ML-DFT-r2SCAN gives LaPd8In3 (P3m1) a Fermi velocity v_F (rms) of 3.75 ×10⁵ m/s.
ML-DFT-r2SCAN predicts that La6Mg32Ga3Sn16 (#3) has a Fermi velocity v_F (rms) of 3.57 ×10⁵ m/s.
ML-DFT-r2SCAN predicts that PrNi2B2Mo (#139) has a Fermi velocity v_F (rms) of 3.67 ×10⁵ m/s.
ML-DFT-r2SCAN predicts that Y4V2Ir3PtRh9 (#123) has a Fermi velocity v_F (rms) of 3.49 ×10⁵ m/s.
ML-DFT-r2SCAN gives CaGe11Al (#12) a Fermi velocity v_F (rms) of 5.29 ×10⁵ m/s.
ML-DFT-r2SCAN predicts that BaNiPdSi2 (#119) has a Fermi velocity v_F (rms) of 5.34 ×10⁵ m/s.
ML-DFT-r2SCAN predicts that Ni8Zn (I4/mmm) has a Fermi velocity v_F (rms) of 3.84 ×10⁵ m/s.
ML-DFT-r2SCAN gives Na2Hf7TlS14 (#216) a Fermi velocity v_F (rms) of 3.08 ×10⁵ m/s.
ML-DFT-r2SCAN predicts that Au3Zn (I41/acd) has a Fermi velocity v_F (rms) of 8.4 ×10⁵ m/s.
ML-r2SCAN+rVV10 predicts that Sc8AsP3Te4 (#166) has a Fermi velocity v_F (rms) of 4.64 ×10⁵ m/s.
ML-DFT-r2SCAN predicts that CeAg2UO2Cr2 (#99) has a Fermi velocity v_F (rms) of 2.53 ×10⁵ m/s.
ML-DFT-r2SCAN predicts that Ti2MnSi4 (#63) has a Fermi velocity v_F (rms) of 2.43 ×10⁵ m/s.
ML-DFT-r2SCAN gives Nb3B2As (#194) a Fermi velocity v_F (rms) of 4.40 ×10⁵ m/s.
ML-DFT-r2SCAN gives SrRh2GeAs (#107) a Fermi velocity v_F (rms) of 4.52 ×10⁵ m/s.
ML-DFT-r2SCAN gives MgWPd2 (P4/mmm) a Fermi velocity v_F (rms) of 6.30 ×10⁵ m/s.
ML-DFT-r2SCAN predicts that TiMo2Hf (#216) has a Fermi velocity v_F (rms) of 4.55 ×10⁵ m/s.